| Crystal | Space group | Functional | Remark | Result |
|---|---|---|---|---|
| Zr5Mg3Sb | P63/mcm | ML-r2SCAN meta-GGA | - | electronic density of states at the Fermi level N(EF) 0.77 per eV per atom |
| Pr2MgGe2 | P4/mbm | ML-r2SCAN meta-GGA | - | color coordinate L* 75.5 |
| MnTaGe2S6 | P21 | ML-r2SCAN+rVV10 | - | magnitude of the spin polarisation P at the Fermi energy 1.9 % |
| Sc2TiZnC | P4/mmm | ML-r2SCAN meta-GGA | - | elastic stiffness constant C44 80.8 GPa |
| NaBa2LaSe4 | P2/m | ML-r2SCAN+rVV10 shifted to the HSE06 gap | - | 589 nm absorption coefficient due to k-conserving transitions 0.0 per μm |
| SrCdF4 | Cmcm | ML-r2SCAN+U | - | m*h,∥c 3.9 m₀ |
| Ba2MgP2 | Cmc21 | ML-r2SCAN+rVV10 and r2SCAN | - | elastic stiffness constant C13 28 GPa |
| BeMnTeSe | R3m | ML-r2SCAN+rVV10 | - | SOC-corrected cohesive energy 3.70 eV atom⁻¹ |
| Ra3Ir2O9 | R-3c | ML-r2SCAN meta-GGA | - | crystallographic density Dx 9.02 g/cm3 |
| Nb2BeB2 | P4/mbm | ML-r2SCAN meta-GGA | - | formation energy per atom including spin-orbit coupling -0.64 eV atom⁻¹ |
| Y3MoBr7 | Cmcm | ML-r2SCAN+U shifted to the HSE06 gap | - | predicted absorption onset relative to the band gap 0.153 eV |
| Mg6AuZn2 | P-62m | ML-r2SCAN meta-GGA | - | vt 2.43 km/s |
| ScCo2C | P6222 | ML-r2SCAN meta-GGA | probably metallic, and in good metals electrons carry most of the heat | minimal lattice thermal conductivity (k_min) 1.42 W m-1 K-1 |
| Sr3Au3In8 | C2/m | ML-r2SCAN meta-GGA | - | formation energy per atom including spin-orbit coupling -0.55 eV atom⁻¹ |
| Cr(VO)2(SrO4)2 | C2/m | ML-r2SCAN+U | - | Curie–Weiss temperature 2 K |
| MgTa5C6 | C2/m | ML-r2SCAN meta-GGA | - | formation energy per atom including spin-orbit coupling -0.59 eV atom⁻¹ |